Values estimated by a neural network for possibly hypothetical materials

With ML-DFT-r2SCAN, we obtain for PrY2O4Cl in P4/mmm (at 300 K) a Wigner coherence term as a percentage of total κL of 7.4.

Calculations on Cr6BiO10 in P63/mmc with ML-DFT-r2SCAN yield a crystal density of 6.08 g/cm³.